Machine-learning estimates, not calculations

ML-HSE06 gives the As_{Si}–Sc_{Si} pair in quartz (silicon dioxide) (P3₂21, trigonal) (remark: shallow levels aren't counted) a transition level (0/−2) below Ec of 2.42 eV.
ML-HSE06 gives Ag on B's site next to interstitial Cl in BN (F-43m) (remark: shallow levels aren't counted) an acceptor level (0/−1) below Ec of 4.01 eV.
ML-predicted HSE06 predicts that Mo on Ga's site next to Mo on Ga's site in beta-Ga2O3 (C2/m) (remark: shallow levels aren't counted) has a donor level (+1/0) below Ec of 1.11 eV.
ML-HSE06 gives the V_{Si}–Cuᵢ pair in zircon-type ZrSiO₄ (remark: shallow levels aren't counted) an acceptor level (0/−1) below Ec of 4.35 eV.
estimated HSE06 gives the O_{F}–W_{Ca} pair in calcium difluoride (Fm3̄m, cubic) (remark: shallow levels aren't counted) a double donor level (+2/+1) below Ec of 7.13 eV.
ML-estimated HSE06 gives the Se_{O}–Hᵢ pair in baddeleyite-type hafnium dioxide (remark: shallow levels aren't counted) a transition level (+5/+3) below Ec of 4.78 eV.
ML-HSE06 predicts that the Re_{Ga}–Crᵢ pair in gallium(III) nitride (remark: shallow levels aren't counted) has an acceptor level (0/−1) below Ec of 0.12 eV.
ML-estimated HSE06 gives Zn on In's site next to interstitial Co in zinc-blende InP (F-43m) (remark: shallow levels aren't counted) a donor level (+1/0) below Ec of 0.7 eV.
ML-estimated HSE06 gives the B_{Si}–Zr_{Si} pair in hafnon (hafnium orthosilicate) (remark: shallow levels aren't counted) a donor level (+1/0) below Ec of 6.35 eV.
estimated HSE06 predicts that the Al_{Ge}–Be_{Ge} pair in germanium (remark: shallow levels aren't counted) has a triple acceptor level (−2/−3) below Ec of 0.34 eV.
ML-predicted HSE06 predicts that N incorporated on the O sublattice paired with vanadium in an interstitial position in α-quartz germanium oxide (remark: shallow levels aren't counted) has a double donor level (+2/+1) below Ec of 3.74 eV.
estimated HSE06 gives the Sc_{La}–Si_{O} pair in rhombohedral perovskite lanthanum aluminum oxide (remark: shallow levels aren't counted) a transition level (+2/0) below Ec of 2.65 eV.
ML-HSE06 gives the Fe_{Zr}–In_{Zr} pair in monoclinic zirconium oxide (remark: shallow levels aren't counted) a triple acceptor level (−2/−3) below Ec of 1.66 eV.
estimated HSE06 predicts that N on O's site next to Sb on Y's site in cubic Y2O3 (Ia-3) (remark: shallow levels aren't counted) has a double donor level (+2/+1) below Ec of 4.21 eV.
ML-HSE06 gives Ti on Al's site next to Ti on Al's site in zinc-blende AlAs (F-43m) (remark: shallow levels aren't counted) a donor level (+1/0) below Ec of 1.12 eV.
surrogate HSE06 predicts that the Ca_{Si}–Naᵢ pair in beta-trisilicon tetranitride (remark: shallow levels aren't counted) has a donor level (+1/0) below Ec of 5.06 eV.
ML-estimated HSE06 gives the Ge_{Si}–Mnᵢ pair in elemental silicon (remark: shallow levels aren't counted) a double donor level (+2/+1) below Ec of 0.8 eV.
estimated HSE06 gives the Sc_{Zr}–Nᵢ pair in hafnium zirconate (Pc, monoclinic) (an ordered alloy) (remark: shallow levels aren't counted) a triple donor level (+3/+2) below Ec of 4.73 eV.
estimated HSE06 gives the W_{Be}–Cuᵢ pair in wurtzite beryllia (remark: shallow levels aren't counted) a transition level (−3/−4) below Ec of 0.15 eV.
ML-estimated HSE06 gives the Ga_{W}–In_{W} pair in 2H-tungsten disulphide (remark: shallow levels aren't counted) a double acceptor level (−1/−2) below Ec of 0.95 eV.
estimated HSE06 gives the Bi_{C}–Zr_{C} pair in diamond (carbon) (remark: shallow levels aren't counted) an acceptor level (0/−1) below Ec of 1.57 eV.
estimated HSE06 gives the As_{O}–W_{Al} pair in alpha-aluminium oxide (R3̄c, rhombohedral) (remark: shallow levels aren't counted) a triple acceptor level (−2/−3) below Ec of 0.34 eV.
ML-predicted HSE06 gives the F_{Te}–Niᵢ pair in cadmium(II) telluride (remark: shallow levels aren't counted) a double donor level (+2/+1) below Ec of 1.35 eV.
estimated HSE06 predicts that the Ba_{Sn}–Mnᵢ pair in cassiterite (stannic oxide) (remark: shallow levels aren't counted) has a triple donor level (+3/+2) below Ec of 2.59 eV.
estimated HSE06 gives the Ag_{Zn}–Lu_{Zn} pair in zinc-blende ZnS (remark: shallow levels aren't counted) a donor level (+1/0) below Ec of 3.1 eV.
ML-HSE06 predicts that the Cu_{Ti}–V_{O} pair in rutile (titania) (remark: shallow levels aren't counted) has an acceptor level (0/−1) below Ec of 1.67 eV.